* Sr$_{3}$Ga$_{2}$As$_{4}$ (strontium gallium arsenide) [Pnma]: ML-HSEsol electronic permittivity 9.3
* ZnSe/Ga$_{0.3125}$Al$_{0.6875}$As heterostructure on GaAs(001): ML-HSE06 + spin-orbit coupling (remark: this method failed a lab check) electron barrier from the first layer into the second 0.28 eV